Machine-learning estimates, not calculations

Formula & Case & Method & Remark & Transition level above valence band (0/-1) [eV] \\
\hline
w-AlN & carbon–lithium defect pair (C_Al–Li_Al) & ML-predicted HSE06 & shallow levels aren't counted & 1.58 \\